Task: estimate the ML-r2SCAN result for the (110) surface of Sc5In2Ga6 (P4/mmm).
Answer: r²SCAN ΔE$_{ads}$(F) -2.4 eV

Q: What does ML-r2SCAN give for the (0001) surface of Ca2Fe2Ni9P2Rh2 (P6/m)?
A: The r2SCAN-calculated adsorption energy E$_{ads}$ for CO is -2.3 eV.

Q: What does an ML model of the study of adsorption in HSE06+D4 (starting from r2SCAN's structures) give for a C$_{22}$H$_{14}$(10$\bar{1}$) slab (No. 4)?
A: The ΔE$_{ads}$ of S (HSE06-D4) is 0.3 eV.

Task: estimate the ML-RPBE result for the (110) surface of Ga2GeSe (I-42d).
Answer: E$_{ads}$(Cl) from RPBE -0.6 eV

Q: What does ML-RPBE give for the (11-1) surface of La6In13AgSn5 (P1)?
A: The E$_{ads}$(H) from RPBE is 0.0 eV.

Task: estimate the ML-r2SCAN result for the (001) surface of VFePt3 (C2/c).
Answer: r²SCAN ΔE$_{ads}$(H) -0.5 eV

Q: What does ML-RPBE give for an In$_{2}$Cu$_{5}$Mn(011) slab (No. 20)?
A: The E$_{ads}$(S) from RPBE is -1.4 eV.

Task: estimate the ML model of the study of adsorption in HSE06+D4 (starting from r2SCAN's structures) result for an Ir$_{3}$Fe$_{2}$P(10$\bar{1}$2) slab (No. 164).
Answer: ΔE$_{ads}$ of O (HSE06-D4) 0.0 eV